P-3m1 Mg3Sb2(0001) on P3121 BiPO4(0001)
functional: ML-r²SCAN+rVV10 with HSE06 band edges
band offset VBM(Mg3Sb2) − VBM(BiPO4): 3.76 eV

orthorhombic Cs2MnO3 (cesium manganese oxide) [No. 63]
functional: ML-r²SCAN+U
estimated band-gap energy: 1.21 eV